## orthorhombic BCo₂ErFe₂ (010) [Cmm2]
ML-r2SCAN meta-GGA results
CH₃ adsorption energy (r2SCAN): -0.14 eV

## Hf2N2S [Immm], Nb on Hf's site, in the growth that favours it most
ML-r2SCAN with HSE06 band edges results
remark: further charges may be stable
formation energy for EF in the middle of the band gap: 1.08 eV

## amorphous Ti63Sr37 oxynitride with 34% N
ML-r2SCAN meta-GGA results
remark: a learned potential made the glass
total dielectric constant (electronic + ionic): 20.3

## cubic Ba₃PSe₃Y (100) [I-43m]
ML-r2SCAN+rVV10 results
VBM depth below vacuum: 3.89 eV

## monoclinic CuLaS₂ (100) [P2₁/c]
ML-r2SCAN meta-GGA results
VBM depth below vacuum: 5.17 eV

## hexagonal aluminum nitride (11-20)/rhombohedral zirconium dichloride (0001) heterostructure
ML-r2SCAN+rVV10 with HSE06 band edges results
VBO (AlN − ZrCl₂): -2.24 eV

## rhombohedral Mg₃N₃Sc [R-3], neutral nitrogen-site vacancy (V_N), nitrogen-rich environment
ML-r2SCAN meta-GGA results
formation enthalpy: 4.00 eV

## trigonal Ba₆Gd₂O₁₈Te₃ [P-3], diffusion of interstitial gadolinium, ion charge: 2, path: the easiest
ML-r2SCAN on a learned potential's paths results
diffusion barrier: 1.49 eV